Estimates for ideal, clean interfaces

I4/m Ti5Se4(110)/P63/mmc Er(10-10) junction by surrogate r2SCAN+rVV10 → work of separation (WoS) 1.86 J/m²
Fm-3m La(110)/P-4m2 Si3Ge(112) [diamond structure (110)] junction by surrogate r2SCAN+rVV10 (remark: this method failed a lab check: work of separation) → work of separation (WoS) 3.12 J/m²